{"compound": "MgVCrCu", "space_group": "C2, #5", "method": "ML-DFT (r2SCAN)", "bulk elastic modulus [GPa]": 89}
{"compound": "LaRe2Zn4", "space_group": "I4/mmm, #139", "method": "ML-DFT (r2SCAN)", "bulk elastic modulus [GPa]": 134}
{"compound": "Y3ZrScCo2Au2", "space_group": "Cm", "method": "ML-DFT (r2SCAN)", "bulk elastic modulus [GPa]": 85}
{"compound": "LaSc7O12", "space_group": "I212121, #24", "method": "ML-DFT (r2SCAN)", "bulk elastic modulus [GPa]": 170}
{"compound": "Sc3Mg3MnIn2", "space_group": "P-62m, #189", "method": "ML-DFT (r2SCAN)", "bulk elastic modulus [GPa]": 59}
{"compound": "SrZnAl", "space_group": "P-43m, #215", "method": "ML-DFT (r2SCAN)", "bulk elastic modulus [GPa]": 41}
{"compound": "Ba4Sr5Si6Ag2Pt3", "space_group": "R3m, #160", "method": "ML-DFT (r2SCAN)", "bulk elastic modulus [GPa]": 39}
{"compound": "DySi3As4S3", "space_group": "P6222", "method": "ML-r²SCAN+D4", "bulk elastic modulus [GPa]": 42}
{"compound": "La3Au2Si4", "space_group": "C2/m, #12", "method": "ML-DFT (r2SCAN)", "bulk elastic modulus [GPa]": 94}
{"compound": "strontium metaniobate", "space_group": "P-31m, #162", "method": "ML-r²SCAN+rVV10", "bulk elastic modulus [GPa]": 107}
{"compound": "Ge3Te4Mo3Pd5", "space_group": "I4/m, #87", "method": "ML-DFT (r2SCAN)", "bulk elastic modulus [GPa]": 63}
{"compound": "Ca5In7O8", "space_group": "R3m, #160", "method": "ML-DFT (r2SCAN)", "bulk elastic modulus [GPa]": 67}